Predictions of a model fitted to DFT for known or invented materials:

Task: estimate the ML-r2SCAN+rVV10 result for Fm-3m VH2(111) on P21/m In6S7(101) (remark: this method failed a lab check).
Answer: work of separation 0.62 J/m²

Q: What does ML-r²SCAN give for the C_Ti + Ti_C antisite pair in titanium carbide (Ti6C5) (space group P-3m1) (charge: 0)?
A: The energy to exchange two nearby atoms is 11.95 eV.